These calculated values have been blurred a little, so none is exact.

At the approximate r2SCAN level, the lowest energy found relative to the nearest-neighbour configuration for defects 5.08 Å apart in charge state +1 for Re on Mo's site next to Se on S's site in 2H-MoS2 (P63/mmc) is about -0.18 eV.
As for F on O's site next to Ga on Zn's site in wurtzite ZnO (P63mc), the lowest energy found relative to the nearest-neighbour configuration for defects 4.57 Å apart in charge state +2 with approximate r2SCAN comes out at -0.43 eV.
The lowest energy found relative to the nearest-neighbour configuration for defects 5.37 Å apart in charge state 0 for Hf on Al's site next to Mg on Al's site in rhombohedral LaAlO3 (R-3c), according to approximate r2SCAN, is 0.09 eV.
For C on Ga's site next to F on N's site in wurtzite GaN (P63mc), approximate r2SCAN gives the lowest energy found relative to the nearest-neighbour configuration for defects 3.23 Å apart in charge state +3 as about 1.96 eV.
In the case of Li on Ga's site next to O on N's site in wurtzite GaN (P63mc), the lowest energy found relative to the nearest-neighbour configuration for defects 3.74 Å apart in charge state -1 from approximate r2SCAN is 1.22 eV.
Question: For a pair made of silicon substituting for gallium and sulfur substituting for oxygen in β-Ga2O3 (C2/m), what is the lowest energy found relative to the nearest-neighbour configuration for defects 3.3 Å apart in charge state +1 in approximate r2SCAN? Answer: about -0.2 eV.
The lowest energy found relative to the nearest-neighbour configuration for defects 5.35 Å apart in charge state 0 that approximate r2SCAN assigns to Ca on Y's site next to Ge on Y's site in cubic Y2O3 (Ia-3) is about -0.1 eV.
If you need the lowest energy found relative to the nearest-neighbour configuration for defects 4.3 Å apart in charge state +3 for a pair made of a missing oxygen atom and fluorine substituting for oxygen in rutile GeO2, approximate r2SCAN gives 0.07 eV.
Checked the approximate r2SCAN lowest energy found relative to the nearest-neighbour configuration for defects 3.73 Å apart in charge state 0 for a pair made of indium substituting for gallium and arsenic substituting for nitrogen in GaN and got -0.43 eV.
For reference, the approximate r2SCAN lowest energy found relative to the nearest-neighbour configuration for defects 3.65 Å apart in charge state 0 for a pair made of magnesium substituting for gallium and chlorine substituting for oxygen in β-Ga2O3 is 0.33 eV.
For the lowest energy found relative to the nearest-neighbour configuration for defects 4.67 Å apart in charge state +2 for a pair made of antimony substituting for tin and fluorine substituting for oxygen in rutile O2Sn, the approximate r2SCAN value is about -0.2 eV.
Within approximate r2SCAN, the lowest energy found relative to the nearest-neighbour configuration for defects 3.73 Å apart in charge state -2 for a pair made of a missing gallium atom and oxygen substituting for nitrogen in GaN comes to 1.29 eV.
Next is a pair made of tin substituting for gallium and beryllium substituting for gallium in GaN, where approximate r2SCAN puts the lowest energy found relative to the nearest-neighbour configuration for defects 4.5 Å apart in charge state 0 at 0.0 eV.
The approximate r2SCAN prediction for the lowest energy found relative to the nearest-neighbour configuration for defects 4.83 Å apart in charge state +2 of F on O's site next to Sb on Sn's site in rutile SnO2 (P42/mnm) is -0.28 eV.
The table lists the approximate r2SCAN lowest energy found relative to the nearest-neighbour configuration for defects 4.5 Å apart in charge state -2 for Ca on Ga's site next to Zn on Ga's site in wurtzite GaN (P63mc) as about -0.24 eV.
In the approximate r2SCAN description of a pair made of a zinc-on-gallium antisite defect and aluminum substituting for gallium in monoclinic GaInO4Zn (P2/m, an ordered alloy), the lowest energy found relative to the nearest-neighbour configuration for defects 4.51 Å apart in charge state -1 is about -0.2 eV.
If you need the lowest energy found relative to the nearest-neighbour configuration for defects 5.31 Å apart in charge state +2 for a pair made of zirconium substituting for yttrium and zirconium substituting for yttrium in C-type O3Y2, approximate r2SCAN gives 0.0 eV.
